Values estimated by a neural network for real and hypothetical materials (not first-principles results)

Q: What does ML-r2SCAN+rVV10 with HSE06 band edges give for Co (10-10)/ML PdS2 (remark: this method failed a lab check)?
A: The electron barrier is 0.88 eV.

Task: estimate the ML-r2SCAN meta-GGA result for the (301) facet of FeCa8 (space group I4/mmm, no. 139).
Answer: adsorption energy of H by r2SCAN -0.86 eV

Task: estimate the ML-HSE06 hybrid DFT result for Zr4Pd3PtO16 (space group Cmmm, no. 65).
Answer: electronic permittivity 6.43

Q: What does ML-r2SCAN+rVV10 with HSE06 band edges give for trigonal CuScS2 (11-20) deposited on zinc-blende ZnTe (100)?
A: The valence offset (film less substrate) is -0.49 eV.